# Properties predicted by machine learning for possibly hypothetical materials (not calculations)

When LiY2CuSe4 (P21/c) is calculated with ML-r²SCAN, the isotope-pure κph at T = 300 K, averaged over directions (BTE, r2SCAN) is 1.84 W m-1 K-1. We ran ML-r2SCAN with hybrid band edges on a-Y0.8Ge0.2O1.2N0.13 on a Ge7Sn substrate (remark: a learned potential made the glass; this method failed a lab check) and found that its conduction-band offset (Y0.8Ge0.2O1.2N0.13 minus Ge7Sn) is 2.60 eV. When the ZnIn2Te4 (001) surface (Pnma) (from the bulk band edges) is calculated with ML-r²SCAN, the IP is 5.34 eV. We ran ML-r2SCAN+rVV10, quasi-harmonic to first order on Sc35Ni2Ge21Rh (P6_3/mcm) and found that its mean linear thermal expansion coefficient at 300 K from r2SCAN is 11.1 ×10⁻⁶ K⁻¹. When the (211) surface of In2O3 (Im-3) is calculated with ML-r²SCAN, the surface energy is 1.41 J m-2. We ran ML-r2SCAN+rVV10 on glassy Al2O3-ZrO2-MgO (27.8 mol% MgO and 26.6 mol% Al2O3, balance ZrO2) (remark: a learned potential made the glass) and found that its formation energy relative to the pure elements is -3.35 eV per atom. We ran ML-GGA-PBEsol on the Fe2Ni8Pd (001) surface (C2/m) and found that its surface energy is 2.40 J m-2. When Pd2CuZn (P4/mmm) is calculated with ML-r²SCAN, the formation enthalpy is -0.40 eV per atom. When LaYO3 (110) [Pnma] deposited on Bi2O2Te (103) [I4/mmm] is calculated with ML-r2SCAN+rVV10 (remark: this method failed a lab check), the work of separation is 1.18 J m-2. We ran ML-HSE on KCe2S6 (Immm) and found that its predicted bandgap is 0.00 eV. We ran ML-r2SCAN+D4 on the Cs5Au4Cl (011) surface (Immm) and found that its surface energy is 0.20 J m-2. When a dilute Si impurity in Cu (Fm-3m) is calculated with ML-r²SCAN, the heat of solution ΔH_sol from the pure element is -0.22 eV. When amorphous Ti53Si47 oxynitride with 17% N is calculated with ML-r2SCAN+rVV10 (remark: a learned potential made the glass), the formation energy relative to the pure elements is -2.78 eV per atom. We ran ML-GGA-PBEsol on the (110) surface of NaMgCuAl (F-43m) and found that its work function Φ is 3.14 eV. We ran ML-r2SCAN with HSE06 band edges on antisite Te on the Y sublattice in LiYTe2 (P-3m1) (remark: further charges may be stable) and found that its E(-1/0) - E_VBM is 0.84 eV. When SrAuRuTaO6 (F-43m) is calculated with ML-HSE (remark: without LO-TO splitting), the highest phonon wavenumber at q = 0 (without LO–TO splitting) is 845 cm⁻¹. We ran ML-r²SCAN on the Li4Ba3Si2N6 (001) surface (C2/m) (from the bulk band edges) and found that its IP is 1.72 eV. When Y2Au4Ga3Al (P-4m2) is calculated with ML-r²SCAN, the intraband plasma frequency is 5.55 eV. When In0.125Ga0.875As0.8125Sb0.1875/Hg0.125Zn0.875Se0.1875Te0.8125 on a (001) GaSb substrate is calculated with ML-HSE06 + SOC (remark: this method failed a lab check), the conduction-band offset (Hg0.125Zn0.875Se0.1875Te0.8125 minus In0.125Ga0.875As0.8125Sb0.1875) is 0.88 eV. When Pb0.5Ba0.5TiO3/CaGe0.25Sn0.75O3 on a (001) NdScO3 substrate is calculated with an ML model of a dielectric-dependent hybrid + SOC (remark: this method failed a lab check), the valence-band offset (Ba0.5Pb0.5TiO3 minus CaSn0.75Ge0.25O3) is 1.45 eV. We ran ML-r²SCAN on Cs2AgAlCl6 (Fm-3m) and found that its hole effective mass is 1.23 m_e. We ran ML-r2SCAN+rVV10 with HSE06 band edges on WSe2 (0001) [P6_3/mmc] on top of ZnF2 (101) [P4_2/mnm] and found that its valence-band offset (WSe2 minus ZnF2) is 4.33 eV. We ran ML-DD-RSH-CAM on substitutional Al on the Mg site in CuMg2InS4 (I-42m) (remark: further charges may be stable) and found that its E(0/+1) - E_VBM is 3.41 eV. We ran ML-r2SCAN with HSE06 band edges on substitutional Te on the P site in Be2Si2AsP3 (C2) (remark: further charges may be stable) and found that its E(-1/0) - E_VBM is 2.00 eV.